Estimated by a model fitted to DFT

## Ru2Si(010) (Pnma)/BaF2(110) (Fm-3m)
ML-predicted r²SCAN+rVV10 results
remark: this method failed a lab check: work of separation
work of separation: 0.6 J/m²

## Im-3m Cr(110) on P21/m TiS3(10-1)
ML-predicted r²SCAN+rVV10 results
remark: this method failed a lab check: work of separation
work of separation: 3.35 J/m²

## Fm-3m Au(100) on R-3m RbNdSe2(10-14)
ML-predicted r²SCAN+rVV10 results
remark: this method failed a lab check: work of separation
work of separation: 0.87 J/m²

## Al(100) (Fm-3m)/Ti4O5(001) (I4/m)
ML-predicted r²SCAN+rVV10 results
work of separation: 1.64 J/m²

## Pm-3m RuAl(100) on Cmcm SrSn(001)
ML-predicted r²SCAN+rVV10 results
work of separation: 2.82 J/m²

## PtCoO2(0001) (R-3m)/SnS2(0001) (P-3m1)
ML-predicted r²SCAN+rVV10 results
remark: this method failed a lab check: work of separation
work of separation: 2.8 J/m²

## Co2MnSi(110) (Fm-3m)/Ru5Si3(110) (Pbam)
ML-predicted r²SCAN+rVV10 results
work of separation: 4.45 J/m²

## Ir3Si4(100) (Pnma)/Ti2AlN(0001) (P63/mmc)
ML-predicted r²SCAN+rVV10 results
work of separation: 4.59 J/m²

## Im-3m Li(110) on R-3m KErTe2(10-14)
ML-predicted r²SCAN+rVV10 results
remark: this method failed a lab check: work of separation
work of separation: 0.9 J/m²

## P42/mnm MoO2(101) on P63/mmc Ta2GaC(0001)
ML-predicted r²SCAN+rVV10 results
work of separation: 3.84 J/m²

## SrGa4(103) (I4/mmm)/LaRh(010) (Cmcm)
ML-predicted r²SCAN+rVV10 results
work of separation: 1.59 J/m²

## Zr3Te(100) (I-4)/Ba2ZnO3(001) (C2/c)
ML-predicted r²SCAN+rVV10 results
remark: this method failed a lab check: work of separation
work of separation: 2.04 J/m²

## Pd(001)–TiAl-terminated Ti3AlC(111) interface
ML-predicted r²SCAN+rVV10 results
remark: this method has passed no lab check, and failed one on pairs that react
work of separation: 5.18 J/m²

## AlInN2(110) (Pmc21) [wurtzite (10-10)]/ZrO2(101) (P42/nmc)
ML-predicted r²SCAN+rVV10 results
work of separation: 1.99 J/m²

## Fm-3m TbTe(100) on I4/mmm Na2HgO2(110)
ML-predicted r²SCAN+rVV10 results
remark: this method failed a lab check: work of separation
work of separation: 1.05 J/m²

## Ti2GaC(0001) (P63/mmc)/Ga2Te5(100) (I4/m)
ML-predicted r²SCAN+rVV10 results
remark: this method failed a lab check: work of separation
work of separation: 2.83 J/m²

## P63/mmc WS2(0001) on F-43m InP(110)
ML-predicted r²SCAN+rVV10 results
work of separation: 0.25 J/m²

## Co2MnGa(100) (Fm-3m)/MnGa(001) (P4/mmm)
ML-predicted r²SCAN+rVV10 results
work of separation: 5.13 J/m²

## R-3m Sb2Te3(0001) on P63/m Si3N4(0001)
ML-predicted r²SCAN+rVV10 results
work of separation: 1.02 J/m²

## Pd(100) (Fm-3m)/Tc(0001) (P63/mmc)
ML-predicted r²SCAN+rVV10 results
work of separation: 4.63 J/m²

## MgO(100) (Fm-3m)/K2PtCl6(100) (Fm-3m)
ML-predicted r²SCAN+rVV10 results
work of separation: 0.24 J/m²

## BaMoO3(111) (Pm-3m)/In(101) (I4/mmm)
ML-predicted r²SCAN+rVV10 results
work of separation: 1.91 J/m²

## Cu3Al(100) (Pmmn)/BaMg2As2(0001) (P-3m1)
ML-predicted r²SCAN+rVV10 results
remark: this method failed a lab check: work of separation
work of separation: 1.17 J/m²

## YVO4(100) (I41/amd)/V2O5(001) (P21/m)
ML-predicted r²SCAN+rVV10 results
work of separation: 0.51 J/m²

## PrMg2(110) (Fd-3m)/Cu(111) (Fm-3m)
ML-predicted r²SCAN+rVV10 results
work of separation: 2.56 J/m²

## ZrPtGe(001) (Pnma)/ScPd3(100) (Pm-3m)
ML-predicted r²SCAN+rVV10 results
work of separation: 3.36 J/m²

## Pnma ZrPtGe(001) on Fm-3m Fe3Al(100)
ML-predicted r²SCAN+rVV10 results
work of separation: 3.89 J/m²

## Li2S(111) (Fm-3m)/SrF2(111) (Fm-3m)
ML-predicted r²SCAN+rVV10 results
work of separation: 0.95 J/m²

## HfGe2(001) (Cmcm)/CaHCl(001) (P4/nmm)
ML-predicted r²SCAN+rVV10 results
remark: this method failed a lab check: work of separation
work of separation: 0.48 J/m²

## CaSe(100) (Fm-3m)/Na2PtO2(010) (Immm)
ML-predicted r²SCAN+rVV10 results
work of separation: 0.68 J/m²

## NiAl(110)–BaWO4(101) interface
ML-predicted r²SCAN+rVV10 results
remark: this method failed a lab check: a work of adhesion's change between two substrates
work of separation: 0.47 J/m²

## AlB2(10-11) (P6/mmm)/Ta2Ni(110) (I4/mcm)
ML-predicted r²SCAN+rVV10 results
work of separation: 4.77 J/m²